formula  space group  system  method  remark  result
Pm-3m MgAu(110) on P-43m Cu3VS4(110)  -  -  ML-r2SCAN+rVV10 with HSE06 band edges  this method failed a lab check  Ec − EF at the interface 0.67 eV
BaAu2SiSe4  I222, No. 23  Ba_Si defect  ML-r2SCAN+rVV10 with HSE06 band edges  further charges may be stable  transition level ε(1−/0) measured from the VBM 0.08 eV
Ba2PaBi3  C2/m, No. 12  (20-1)-oriented surface, from the bulk band edges  ML-r2SCAN  -  IP 3.38 eV
AgHg2BSe4  I-4, No. 82  -  ML-r2SCAN and r2SCAN+rVV10  -  high-frequency dielectric constant 11.2
Ta8Si12C3N11  Pm-3m, No. 221  neutral V_C defect, in the carbon-rich limit  ML-r2SCAN  -  energy of formation -0.06 eV
Ge2Sb4Te6S3  P2/c, No. 13  (110)-oriented surface, from the bulk band edges  ML-HSE06  -  IP 4.94 eV
KCr2Te4  P21/m  neutral K vacancy, K-rich  ML-r2SCAN  -  energy of formation 2.53 eV
β-Al0.75In0.5Ga0.75O3/β-AlGaO3 grown on β-Al1.25In0.25Ga0.5O3(010)  -  -  an ML model of a dielectric-dependent hybrid + SOC  this method failed a lab check  barrier height for holes going from β-Al0.75In0.5Ga0.75O3 to β-AlGaO3 0.10 eV
CuInS2(110) [I-42d] with a Pt2Si(101) [I4/mmm] overlayer  -  -  ML-r2SCAN+rVV10  this method failed a lab check  work of separation W_sep 1.27 J/m^2
SnBiCuS3  P21/m, No. 11  (001)-oriented surface, from the bulk band edges  ML-HSE06  -  IP 5.29 eV
Li15SbSe8  Pmn21, No. 31  -  ML-r2SCAN  -  shear modulus 21.0 GPa
Ru2CuSn  F-43m  -  ML-r2SCAN  -  ħω_p 5.34 eV
K2Sc3Te6  C2/m, No. 12  -  ML-HSE06  -  predicted band-gap energy 0.00 eV
a-Mg19.2Y12.1Si10.4O58.2  -  -  ML-r2SCAN  a learned potential made the glass  ΔE_form -3.20 eV per atom
amorphous Te56Na44 oxide  -  -  ML-r2SCAN with HSE06's shift  a learned potential made the glass; this method failed a lab check  predicted Tauc band gap 3.68 eV
BaMnZrS3  P21/m, No. 11  -  ML-HSE06  -  predicted band-gap energy 0.07 eV